Calculated results with some random noise added

Task: estimate the approximate HSE result for the sulfur-carbon pair (S_P–C_P) in zinc-blende indium monophosphide in F-43m.
Answer: E_bind (positive means attraction) for C_P⁻ + S_P⁺ -> (C_P-S_P)⁰ 0.54 eV

Q: What does approximate HSE give for diffusion of interstitial hydrogen in bulk 2H-tungsten(IV) sulfide in P6₃/mmc (charge state -1) (remark: r2SCAN's barrier changed by -0.10 eV from the smaller supercell to the larger, so it may not be converged in the cell's size)?
A: The energy barrier for migration within the (0 0 1) plane is 0.01 eV.